Crystal  Space group  Functional  Resistivity at 300 K [μΩ cm]
Sc<sub>2</sub>V<sub>4</sub>Ge<sub>3</sub>C<sub>3</sub>  C2/c  ML-DFT (r2SCAN)  56
Ta<sub>3</sub>W<sub>4</sub>C<sub>3</sub>  I4/mmm  ML-DFT (r2SCAN)  16.9
BaPdSbO6  P312  ML-DFT (r2SCAN)  126
Li2Ag4Pt7  Pbam  ML-DFT (r2SCAN)  11.3